Estimates for ideal, clean interfaces

ML-r2SCAN+rVV10 gives a film of P21/m Pt6Si5(001) on P4/mmm CuAu(110) an ideal work of separation of 2.86 J/m².
ML-r2SCAN+rVV10 predicts that a film of I4/mmm In(001) on Pm-3m LiTl(110) has an ideal work of separation of 1.08 J/m².
ML-r2SCAN+rVV10 gives a film of P63/mmc Dy(0001) on Cmcm CaAg(010) an ideal work of separation of 1.46 J/m².
ML-r2SCAN+rVV10 gives Ce(001) on a GeO2(110) (rutile structure) substrate (remark: this method failed a lab check: a work of adhesion's change between two substrates) an ideal work of separation of 2.82 J/m².
ML-r2SCAN+rVV10 predicts that P63/mmc Pt2B(0001) on Ibam SiS2(100) (remark: this method failed a lab check: work of separation) has an ideal work of separation of 0.75 J/m².
ML-r2SCAN+rVV10 gives P6/mmm NbB2(0001) on Fd-3m YIr2(100) an ideal work of separation of 4.86 J/m².
ML-r2SCAN+rVV10 gives a film of Pnma Nb2C(201) on Pnma SrCaGe(100) (remark: this method failed a lab check: work of separation) an ideal work of separation of 1.59 J/m².
ML-r2SCAN+rVV10 predicts that a film of Fm-3m Ni(111) on Fd-3m Bi2Ru2O7(111) has an ideal work of separation of 2.27 J/m².
ML-r2SCAN+rVV10 predicts that P6222 NbGe2(10-11) on Fm-3m LiCl(100) (remark: this method failed a lab check: work of separation) has an ideal work of separation of 0.39 J/m².
ML-r2SCAN+rVV10 predicts that a film of P63/mmc NiSb(10-11) on P21/c As2S3(010) (remark: this method failed a lab check: work of separation) has an ideal work of separation of 1.03 J/m².
ML-r2SCAN+rVV10 predicts that R3m ZrCl2(0001) on R-3m BaTiF6(01-12) has an ideal work of separation of 0.23 J/m².
ML-r2SCAN+rVV10 predicts that a film of Im-3m W(100) on I4/mcm Fe2B(211) has an ideal work of separation of 5.42 J/m².
ML-r2SCAN+rVV10 gives a film of P21/m In6S7(101) on Fm-3m Na2O(110) an ideal work of separation of 0.73 J/m².
ML-r2SCAN+rVV10 gives P42/mnm GeO2(110) on C2/m HgCdO2(11-1) an ideal work of separation of 1.2 J/m².
ML-r2SCAN+rVV10 predicts that P63/mmc Ti2AlN(0001) on P6/mmm LaZn5(0001) has an ideal work of separation of 3.88 J/m².
ML-r2SCAN+rVV10 predicts that a film of Cmcm Pd3Te2(010) on Fm-3m ScAs(100) has an ideal work of separation of 1.55 J/m².